* Sb3AsO8 (space group Immm, no. 71), Va_O^0, in the oxygen-rich limit: ML-r²SCAN ΔEf 2.2 eV
* AlSe (space group P63mc), neutral Al vacancy, Al-rich: ML-r2SCAN+rVV10 ΔEf 2.4 eV
* Ag2SiTe3 (space group P2_1/c, no. 14), Va_Ag^0, in the silver-rich limit: ML-r²SCAN ΔEf 0.3 eV
* Bi5TiTaWS15 (space group Cc, no. 9), Va_S^0, in the sulfur-rich limit: ML-r²SCAN ΔEf 0.6 eV